KBaO(OH) [Cmcm]; ML-r²SCAN and r²SCAN+rVV10; ε_s: 13
MnPtO4 [P21212]; ML-r²SCAN+U and HSE06; ε_s: 17
Y2HfO5 [Pnma]; ML-r²SCAN; ε_s: 16
MoCuAs2O7 [C2, No. 5]; ML-r²SCAN+U and HSE06; ε_s: 13
cesium sodium chromium oxide Cs2NaCrO4 [P2_1, No. 4]; ML-r²SCAN+U and HSE06; ε_s: 8
Ba2HfTa2O12B2 [R-3, No. 148]; ML-r²SCANh; ε_s: 14
La2S2Se [I4/mmm, No. 139]; ML-r²SCAN; ε_s: 24
barium silver copper selenide BaAgCuSe2 [P-1, No. 2]; ML-r²SCAN+rVV10 and HSE06; ε_s: 14